Y5Al3C4 (space group C2/m) by ML-DFT (r2SCAN) → Debye characteristic temperature 475 K
Sc2NiGa5 (space group I4/mmm) by ML-DFT (r2SCAN) → Debye characteristic temperature 395 K
cubic SrAg2Ge9H3 (space group Pm-3m) by ML-DFT (r2SCAN) → Debye characteristic temperature 285 K
monoclinic Gd3(BO3)2(OH)3 (space group Cc) by ML-DFT (r2SCAN) → Debye characteristic temperature 456 K
tetragonal CoTi4Zn3 intermetallic (space group I4/mmm) by ML-DFT (r2SCAN) → Debye characteristic temperature 397 K
rhombohedral Ni4As3SeS4 (space group R3) by ML-DFT (r2SCAN) → Debye characteristic temperature 430 K
tetragonal ordered Y3NS1.5Se0.5 (space group I4/m) by ML-DFT (r2SCAN) → Debye characteristic temperature 441 K
GeW2O7 (space group P4/nmm) by ML-r2SCAN+U → Debye characteristic temperature 503 K
orthorhombic HfCr2Bi3 intermetallic (space group Immm) by ML-DFT (r2SCAN) → Debye characteristic temperature 171 K
orthorhombic Ti6TlInBi4 intermetallic (space group Ccce) by ML-DFT (r2SCAN) → Debye characteristic temperature 262 K
tetragonal MgZr3TaBe3Bi4 (space group P4/mmm) by ML-DFT (r2SCAN) → Debye characteristic temperature 248 K
LiRhO2 (space group P-6m2) by ML-DFT (r2SCAN) → Debye characteristic temperature 483 K
monoclinic copper zinc scandium selenide CuZnScSe3 (space group P2_1/m) by ML-DFT (r2SCAN) → Debye characteristic temperature 241 K
Al3Fe2Ru (space group P4/mmm) by ML-DFT (r2SCAN) → Debye characteristic temperature 531 K
hexagonal Tm3AsP2 (space group P-6m2) by ML-DFT (r2SCAN) → Debye characteristic temperature 330 K
cubic NbLi7 intermetallic (space group Fm-3m) by ML-DFT (r2SCAN) → Debye characteristic temperature 347 K